Surrogate-model predictions

ferroelectric orthorhombic hafnium oxide, vanadium interstitial adjacent to Be substituting for Hf by ML-predicted DFT-HSE06 => association energy (energy released on pairing) for n-type limit, E_F = E_c -0.17 eV